cerium cobalt germanide (Ce$_{2}$Co$_{3}$Ge$_{5}$) [Ibam], (211) face
functional: ML-r²SCAN
surface formation energy: 1.28 J/m²

Ba8LuIn3O20 [Pmmn]
functional: ML-r²SCAN+U
remark: without LO-TO splitting
highest optical phonon frequency at Γ: 919 cm^-1

β-Ga$_{1.5}$Al$_{0.5}$O$_{3}$/β-Al$_{0.5}$In$_{0.25}$Ga$_{1.25}$O$_{3}$ interface, (010) orientation, at the in-plane lattice constant of β-Al$_{0.5}$Ga$_{1.5}$O$_{3}$
functional: an ML model of a dielectric-dependent hybrid + SOC
remark: this method failed a lab check
band offset CBM(β-Al$_{0.5}$In$_{0.25}$Ga$_{1.25}$O$_{3}$) − CBM(β-Al$_{0.5}$Ga$_{1.5}$O$_{3}$): -0.30 eV

a-Sn–Ba (69 at.% Sn and 31 at.% Ba)
functional: ML-r²SCAN
remark: a learned potential made the glass
formation energy E$_{f}$: -0.38 eV atom⁻¹